orthorhombic Ca₂Pd₃ (Pmm2) by ML-r²SCAN => lowest plasmon energy 7.5 eV
rhombohedral SrPd₆Ga₁₂ (R-3m) by ML-r²SCAN => lowest plasmon energy 13.9 eV
Ba3Sr6Ca (P21/m) by ML-r²SCAN => lowest plasmon energy 5.9 eV
rhombohedral Sr₂PdCoSi₆ (R-3m) by ML-r²SCAN => lowest plasmon energy 15.4 eV
Y2RuGe2 (P4/mbm) by ML-r²SCAN => lowest plasmon energy 16.2 eV
rhombohedral TiMo₄Fe₃ (R-3m) by ML-r²SCAN => lowest plasmon energy 12.9 eV
rhombohedral Ti₂Zn₉Sn₃Sb₁₃ (R-3) by ML-r2SCAN+rVV10 => lowest plasmon energy 14.7 eV
Sn3Zn2 (C2/m) by ML-r²SCAN => lowest plasmon energy 13.0 eV